Compound; Method; Remark; E_c − E_F at the interface [eV]
film of ZrRu (110) (Pm-3m) on Sr₃GaN₃ (0001) (P6₃/m); ML-r2SCAN+rVV10 with HSE06 band edges; this method failed a lab check; -0.53
film of LiZn (111) (Fd-3m) on AlN (11-20) (P6₃mc); ML-r2SCAN+rVV10 with HSE06 band edges; this method failed a lab check; 2.65
film of Y₃Ge₄ (001) (Cmcm) on Ga₂Te₅ (101) (I4/m); ML-r2SCAN+rVV10 with HSE06 band edges; this method failed a lab check; 0.56
film of TiSi (210) (Pnma) on SiO₂ (10-10) (P3₂21); ML-r2SCAN+rVV10 with HSE06 band edges; this method failed a lab check; 3.32
film of Au (110) (Fm-3m) on CuI (10-10) (P6₃mc); ML-r2SCAN+rVV10 with HSE06 band edges; this method failed a lab check; 1.93
film of BaAg₅ (10-10) (P6/mmm) on ZrO₂ (100) (Pca2₁); ML-r2SCAN+rVV10 with HSE06 band edges; this method failed a lab check; 0.85
film of Pt₃Si (110) (C2/m) on B₆P (01-12) (R-3m); ML-r2SCAN+rVV10 with HSE06 band edges; this method failed a lab check; 1.68
I4/mmm In(001) on Fd-3m ZnGa2O4(100); ML-r2SCAN+rVV10 with HSE06 band edges; this method failed a lab check; 0.49
film of NbAu₂ (10-11) (P6/mmm) on BN (0001) (P6₃/mmc); ML-r2SCAN+rVV10 with HSE06 band edges; this method failed a lab check; 2.68
film of V₅Si₃ (100) (I4/mcm) on AgInTe₂ (001) (I-42d); ML-r2SCAN+rVV10 with HSE06 band edges; this method failed a lab check; 0.32
film of NbAu₂ (11-20) (P6/mmm) on ZrO₂ (111) (Fm-3m); ML-r2SCAN+rVV10 with HSE06 band edges; this method failed a lab check; 1.33
film of Cd (10-10) (P6₃/mmc) on MgGeN₂ (010) (Pna2₁); ML-r2SCAN+rVV10 with HSE06 band edges; this method failed a lab check; 1.80
film of Ni₃B (011) (Pnma) on Ca₃VN₃ (001) (Cmcm); ML-r2SCAN+rVV10 with HSE06 band edges; this method failed a lab check; 0.90
film of TiAl₃ (101) (I4/mmm) on Ge₂N₂O (100) (Cmc2₁); ML-r2SCAN+rVV10 with HSE06 band edges; this method failed a lab check; 1.30
film of RuB₂ (001) (Pmmn) on HfSe₂ (0001) (P-3m1); ML-r2SCAN+rVV10 with HSE06 band edges; this method failed a lab check; 0.16
film of Ti₈Se₃ (001) (C2/m) on Ga₂AsP (100) (P-4m2) [zincblende (110)]; ML-r2SCAN+rVV10 with HSE06 band edges; this method failed a lab check; 1.00
film of LaGa₂ (0001) (P6/mmm) on Cu₂CdSiS₄ (010) (Pmn2₁); ML-r2SCAN+rVV10 with HSE06 band edges; this method failed a lab check; 0.74
film of Rh₂P (111) (Fm-3m) on BaTiO₃ (100) (Amm2); ML-r2SCAN+rVV10 with HSE06 band edges; this method failed a lab check; 0.61
film of TiSi₂ (010) (Cmcm) on CuAlO₂ (10-10) (P6₃/mmc); ML-r2SCAN+rVV10 with HSE06 band edges; this method failed a lab check; 1.33
film of ScB₂ (11-20) (P6/mmm) on ZnO (11-20) (P6₃mc); ML-r2SCAN+rVV10 with HSE06 band edges; this method failed a lab check; -0.15
I4/m Ti5Se4(100) on Fm-3m PbSe(110), fit 2; ML-r2SCAN+rVV10 with HSE06 band edges; this method failed a lab check; -0.51
P63/mmc Dy(10-11) on R-3 Ba2BiSbO6(0001); ML-r2SCAN+rVV10 with HSE06 band edges; "this method failed a lab check; 4f levels left out"; 0.22
film of TaAs (001) (I4₁md) on B (11-20) (R-3m); ML-r2SCAN+rVV10 with HSE06 band edges; this method failed a lab check; 1.75
film of TiAl₃ (001) (I4/mmm) on YN (100) (Fm-3m); ML-r2SCAN+rVV10 with HSE06 band edges; this method failed a lab check; -0.24
Fd-3m LaRh2(100) on P4/nmm PrOBr(001); ML-r2SCAN+rVV10 with HSE06 band edges; "this method failed a lab check; 4f levels left out"; 1.31
film of Pt₂Si (112) (I4/mmm) on ZnP₂ (001) (P4₃2₁2); ML-r2SCAN+rVV10 with HSE06 band edges; this method failed a lab check; 1.01
film of FePt (100) (P4/mmm) on SiGe (110) (F-43m); ML-r2SCAN+rVV10 with HSE06 band edges; this method failed a lab check; 0.81
film of Mo (111) (Im-3m) on ZrO₂ (001) (P4₂/nmc); ML-r2SCAN+rVV10 with HSE06 band edges; this method failed a lab check; 1.24
film of Au (111) (Fm-3m) on GaN (0001)A (P6₃mc), lattice match 2; ML-r2SCAN+rVV10 with HSE06 band edges; this method failed a lab check; 1.00
film of YSi₂ (10-10) (P6/mmm) on CuBSe₂ (101) (I-42d); ML-r2SCAN+rVV10 with HSE06 band edges; this method failed a lab check; 1.70
film of As (0001) (R-3m) on AgI (110) (F-43m); ML-r2SCAN+rVV10 with HSE06 band edges; this method failed a lab check; 1.15
film of Zr₃Al₃C₅ (0001) (P6₃/mmc) on Al₂O₃ (0001) (R-3c); ML-r2SCAN+rVV10 with HSE06 band edges; this method failed a lab check; 3.19